{"compound": "Nd₃CuGeSe₇", "space_group": "P6₃, no. 173", "method": "ML-r2SCAN+rVV10", "effective mass (holes) [m₀]": 1.03}
{"compound": "YCd₂P₄NO₁₆", "space_group": "C2/c, no. 15", "method": "ML-r²SCAN", "conduction-band effective mass [m₀]": 19.1}
{"compound": "AgPbHfCrO₆", "space_group": "R3m, no. 160", "method": "ML-r²SCAN", "clamped-ion permittivity ε∞ computed with the r2SCAN functional": 6.22}
{"compound": "amorphous Si48La39Ca13 oxynitride with 20% N", "method": "ML-r²SCAN", "remark": "a learned potential made the glass", "total dielectric constant (electronic + ionic)": 15.1}
{"compound": "GeV2O7", "space_group": "R-3c", "system": "(11-20) surface", "method": "ML-r2SCAN+rVV10", "VBM depth below vacuum [eV]": 9.05}
{"compound": "LaB6 on H-terminated diamond(110)", "method": "ML-r2SCAN with HSE06 band edges", "remark": "this method failed a lab check", "Schottky barrier to the conduction band [eV]": 4.46}
{"compound": "Y₃Rh₄Zn₂", "space_group": "C2/m, no. 12", "method": "ML-r²SCAN", "plasma energy [eV]": 3.36}
{"compound": "crystalline WN/a-ZrO₂ stack", "method": "ML-r²SCAN", "remark": "a learned potential made the glass; this method failed a lab check", "effective workfunction Φ_eff [eV]": 3.96}
{"compound": "(101)-oriented MoFe₄Si₃ surface", "space_group": "I4/mcm, no. 140", "method": "ML-r²SCAN", "specific surface energy [J/m²]": 1.97}
{"compound": "a-Ge₈Sb₂₁Se₉Te₆₂", "method": "ML-r2SCAN+rVV10", "remark": "a learned potential made the glass", "elastic modulus [GPa]": 20.4}
{"compound": "ordered In₀.₈₇₅Al₀.₁₂₅Sb", "space_group": "F4̄3m, no. 216", "system": "neutral indium vacancy defect, μ_In at the In-rich limit", "method": "ML-r2SCAN+rVV10", "formation energy [eV]": 2.49}
{"compound": "Au(111) on WC-ended W2C(110) (ζ-Fe2N structure)", "method": "ML-r2SCAN+rVV10", "remark": "this method failed a lab check", "interfacial cleavage energy [J/m²]": 2.93}
{"compound": "CoPt₆S₁₃", "space_group": "P1̄, no. 2", "system": "absolute temperature 300 K", "method": "ML-r2SCAN+U", "kL (no isotope scattering) [W/(m·K)]": 30.4}
{"compound": "ErAs/Si(100) Schottky junction", "method": "ML-r²SCAN", "interfacial energy [J/m²]": 1.26}
{"compound": "ordered In₀.₂Ga₀.₈P", "space_group": "Cc, no. 9", "method": "ML-r2SCAN+rVV10", "remark": "without LO-TO splitting", "maximum zone-center phonon frequency (no LO-TO splitting) [cm⁻¹]": 391}
{"compound": "Li₃CaCr₂F₁₁", "space_group": "R3̄, no. 148", "method": "ML-r²SCAN", "shear modulus [GPa]": 27.8}
{"compound": "Mg₂Zn₂TeMoO₁₀", "space_group": "P1̄, no. 2", "system": "lanthanum-on-molybdenum substitution, under the most favorable growth conditions for the defect", "method": "ML-r2SCAN with HSE06 band edges", "remark": "further charges may be stable", "defect formation enthalpy with the Fermi energy at midgap [eV]": 4.89}
{"compound": "V₃Ga", "space_group": "Pm3̄n, no. 223", "system": "Ga–V antisite pair, charge: 0", "method": "ML-r²SCAN", "total energy change on exchanging the positions of two nearby atoms [eV]": 0.71}
{"compound": "MgZr2NbN3", "space_group": "Pc", "method": "ML-GGA-PBEsol", "bulk modulus B [GPa]": 207}
{"compound": "AlCoAsO4", "space_group": "Pnma", "method": "ML-r2SCAN+U and HSE06", "low-frequency dielectric constant": 10.8}
{"compound": "CdPbO₃", "space_group": "Pnma, no. 62", "method": "ML-HSEsol", "heat of formation [eV per atom]": -0.95}
{"compound": "ordered Cd₀.₅Hg₀.₅Se", "space_group": "I4̄2d, no. 122", "system": "selenium antisite on the mercury site", "method": "ML-r2SCAN+rVV10 with HSE06 band edges", "remark": "further charges may be stable", "acceptor ionization energy (0/−) [eV]": 0.91}
{"compound": "TiCu₂V₄", "space_group": "R3̄m, no. 166", "method": "ML-r²SCAN", "predicted E_gap [eV]": 0.00}
{"compound": "Fm3̄m HfO₂(111)/P6₃/mmc GaS(0001)", "method": "ML-r2SCAN+rVV10", "remark": "this method failed a lab check", "work of separation (WoS) [J/m²]": 0.34}
{"compound": "Be4Pd2O5S", "space_group": "P-4m2", "method": "ML-GW (G0W0@HSE06)", "predicted E_gap [eV]": 2.50}
{"compound": "Mg₂MnAlSi₂", "space_group": "P3̄m1, no. 164", "method": "ML-r²SCAN", "predicted E_gap [eV]": 0.00}
{"compound": "Pt3Pb on Ge(111)", "method": "ML-r2SCAN with HSE06 band edges", "remark": "this method failed a lab check", "Schottky barrier to the conduction band [eV]": 0.71}
{"compound": "a-ZrO₂-La₂O₃-SiO₂-Y₂O₃ (35.8 mol% SiO₂, 19.1 mol% La₂O₃ and 4.3 mol% Y₂O₃, balance ZrO₂)", "method": "ML-r²SCAN", "remark": "a learned potential made the glass", "total dielectric constant (electronic + ionic)": 17.3}
{"compound": "AgAlO2", "space_group": "Pna21", "system": "Au on Al's site", "method": "ML-HSE06", "remark": "further charges may be stable", "donor level (+/0) above Ev [eV]": 0.53}
{"compound": "a-Zr₀.₆₆Si₀.₃₄OxNy (N/(N+O) = 0.5)", "method": "ML-r2SCAN with HSE06's shift", "remark": "a learned potential made the glass; this method failed a lab check", "predicted band gap energy by the Tauc method [eV]": 3.35}
{"compound": "Li₁₁Ta₆S₄I₂O₃₀", "space_group": "P2₁, no. 4", "system": "chlorine-on-oxygen substitution", "method": "ML-HSE06", "remark": "further charges may be stable", "donor level (+/0) above Ev [eV]": 0.97}
{"compound": "Au(001) on BaWO4(101) (scheelite structure)", "method": "ML-r2SCAN+rVV10 with HSE06 band edges", "Schottky barrier to the conduction band [eV]": 3.65}